melt-quenched amorphous silicon aluminum oxynitride (Al/(Si+Al) = 0.47, N/(N+O) = 0.43) / ML-r2SCAN+rVV10 (remark: a learned potential made the glass) / elastic modulus (E): 172 GPa
Ca2 N3 Nb1 (C2/c, No. 15), native calcium interstitial, in the growth that favours it most / ML-r2SCAN with HSE06 band edges (remark: further charges may be stable) / formation energy with the Fermi level at midgap: 2.12 eV
1L-HfS2 supported on Re(0001) / ML-r2SCAN+rVV10 / W_ad (unrelaxed): 1.43 J/m2
B1 Cu2 In1 Te4 (I-4, No. 82) / ML-r2SCAN / high-frequency dielectric constant ε_∞ (r2SCAN): 11.4
ScAl3(100) covered by Sn(110) / ML-r2SCAN+rVV10 (remark: this method failed a lab check) / work of interfacial separation: 1.74 J/m2
ZnIn2Se4(100) contacted by ZrAl3(101) / ML-r2SCAN+rVV10 with HSE06 band edges (remark: this method failed a lab check) / n-type barrier height: 0.49 eV
B1 Ce1 S3 (Pna21, No. 33), nitrogen at the sulfur position / ML-HSE06 (remark: further charges may be stable) / ε(0/-) − E_v: 1.00 eV
melt-quenched amorphous lanthanum hafnium oxynitride (Hf/(La+Hf) = 0.23, N/(N+O) = 0.5) / ML-r2SCAN (remark: a learned potential made the glass) / zero-frequency dielectric constant: 27.1
Ba2 Zn3 (Pnma, No. 62), pair of Zn_Ba and Ba_Zn antisite defects, charge: 0 / ML-r2SCAN / ΔE for site exchange of a nearby atom pair: 2.17 eV
Cu2 Hg1 S2 (C2/m, No. 12) / ML-r2SCAN+rVV10 / formation energy from the elements: -0.18 eV per atom
Nb1 Re2 V1 (Fm-3m, No. 225) / ML-r2SCAN / estimated energy gap: 0.00 eV
Mn4 O8 Zn1 (Imm2, No. 44) / ML-r2SCAN+U / electron band mass: 1.47 m_e
Ca5Nb2I2N6 (P21) / ML-HSE06 / ε_∞: 4.76
P63mc CdSe(10-10) on Pm-3m CsPbBr3(110) / ML-r2SCAN+rVV10 with HSE06 band edges / ΔE_v (CdSe relative to CsPbBr3): -0.65 eV
K3 S4 Ta1 (Pnma, No. 62), sulfur antisite on the tantalum site / ML-HSE06 (remark: further charges may be stable) / ε(+/0) − E_v: 1.31 eV
(010) Ho3 Ni3 Pt2 surface (Cmcm, No. 63) / ML-r2SCAN / work function Φ: 3.08 eV